Values estimated by a neural network for real and hypothetical materials (not simulated directly):

At the ML-r²SCAN+rVV10 with HSE06 band edges level, PdSe$_{2}$ monolayer supported on CuZn(110) (remark: this method failed a lab check) shows an electron injection barrier of 0.94 eV.
At the ML-r²SCAN+rVV10 with HSE06 band edges level, Bi$_{2}$Se$_{3}$ monolayer supported on Zn(10$\bar{1}$0) (remark: this method failed a lab check) shows an electron injection barrier of -0.78 eV.
At the ML-r²SCAN+rVV10 with HSE06 band edges level, GaTe monolayer supported on VSe$_{2}$ (remark: this method failed a lab check) shows an electron injection barrier of 1.41 eV.
At the ML-r²SCAN+rVV10 with HSE06 band edges level, HfS$_{2}$ monolayer supported on ZrSiSe (remark: this method failed a lab check) shows an electron injection barrier of 0.29 eV.
At the ML-r²SCAN+rVV10 with HSE06 band edges level, GeSe monolayer supported on Co(0001) (remark: this method failed a lab check) shows an electron injection barrier of 0.98 eV.
At the ML-r²SCAN+rVV10 with HSE06 band edges level, GaS monolayer supported on Ir(100) (remark: this method failed a lab check) shows an electron injection barrier of 1.04 eV.
At the ML-r²SCAN+rVV10 with HSE06 band edges level, Bi$_{2}$Te$_{3}$ monolayer supported on As(0001) (remark: this method failed a lab check) shows an electron injection barrier of -0.57 eV.
At the ML-r²SCAN+rVV10 with HSE06 band edges level, SnSe monolayer supported on Hf(0001) (remark: this method failed a lab check) shows an electron injection barrier of 0.86 eV.
According to ML-r²SCAN+rVV10 with HSE06 band edges, PdSe$_{2}$ monolayer supported on TiC(100) (remark: this method failed a lab check) has an electron injection barrier of 0.93 eV.
At the ML-r²SCAN+rVV10 with HSE06 band edges level, monolayer SnO on ZrSiS (remark: this method failed a lab check) shows an electron injection barrier of 2.55 eV.
At the ML-r²SCAN+rVV10 with HSE06 band edges level, BiOI monolayer supported on NbC(100) (remark: this method failed a lab check) shows an electron injection barrier of -0.58 eV.
At the ML-r²SCAN+rVV10 with HSE06 band edges level, monolayer WSi2N4 on Td-MoTe2 (remark: this method failed a lab check) shows an electron injection barrier of 1.68 eV.